Approximate values from a learned model for possibly hypothetical materials (not first-principles results):

When a neutral Fe vacancy defect in monoclinic Au₄Fe₃ in C2/m (μ_Fe at the Fe-rich limit) is calculated with ML-r2SCAN meta-GGA, the formation energy is 0.70 eV.

When glassy Ti₀.₆₇Ta₀.₃₃O₂.₁₆₅ is calculated with ML-r2SCAN+rVV10 (remark: a learned potential made the glass), the ρ is 5.46 g cm⁻³.

We ran ML-r2SCAN+rVV10 with HSE06 band edges on a tetragonal HgCdTe₂(100) [zincblende (110)]/orthorhombic RuP₂(010) stack and found that its ΔE_v (HgCdTe₂ relative to RuP₂) is 0.45 eV.

When tetragonal HgCs₂SeBr₆ in I4/mmm is calculated with ML-r2SCAN+rVV10, the hole effective mass is 0.55 m0.

We ran ML-r2SCAN meta-GGA on the (2 3 1) tetragonal Mg₆TiAs₄Pt₄ surface in I4/m and found that its surface energy σ is 0.87 J m⁻².

When orthorhombic Ba₂PdF₆(100) grown on cubic HfC(100) is calculated with ML-r2SCAN+rVV10 (remark: this method failed a lab check), the work of interfacial separation is 1.23 J m⁻².

When triclinic C₁₇H₁₅BrO₃S in P-1 is calculated with ML-r2SCAN+rVV10, the formation energy from the elements is -0.13 eV/atom.

When rhombohedral InBiK₂Br₆ in R3 is calculated with ML-r2SCAN+rVV10, the estimated energy band gap is 1.89 eV.

When amorphous Al54Si28Sc18 oxynitride with 50% N is calculated with ML-r2SCAN+rVV10 (remark: a learned potential made the glass), the formation energy E_f is -2.26 eV/atom.

We ran ML-r2SCAN+rVV10 on HfSiTe in bilayer form (remark: this method failed a lab check) and found that its interlayer separation energy is 0.442 J m⁻².

We ran ML-r2SCAN meta-GGA on a-Al0.89La0.08Ca0.03Ox (remark: a learned potential made the glass) and found that its static relative permittivity is 10.0.

When RuAl(110) on a Sr-terminated SrHfO₃(010) (orthorhombic perovskite structure) substrate is calculated with ML-r2SCAN+rVV10 (remark: this method failed a lab check), the work of separation (WoS) is 1.03 J m⁻².

We ran ML-r2SCAN+rVV10 with HSE06 band edges on Pbcm CaNb2O4(010) on Fddd Sc2Te3(001) and found that its ΔE_v (CaNb₂O₄ relative to Sc₂Te₃) is 0.15 eV.

We ran ML-HSE06 + spin-orbit coupling on a GaN/In₀.₁₂₅Al₀.₃₁₂₅Ga₀.₅₆₂₅N heterostructure, coherently strained to (0001)-oriented Al₀.₆₂₅Ga₀.₃₇₅N (remark: this method failed a lab check) and found that its ΔE_v (GaN relative to In₀.₁₂₅Al₀.₃₁₂₅Ga₀.₅₆₂₅N) is 0.05 eV.

We ran ML-r2SCAN+U on monoclinic W₃V₂O₁₄ in P2/c and found that its hole effective mass is 3.9 m0.

We ran ML-r2SCAN+D4 on the (10-11) rhombohedral GeAs₂Se₄ surface in R-3m and found that its surface energy σ is 0.26 J m⁻².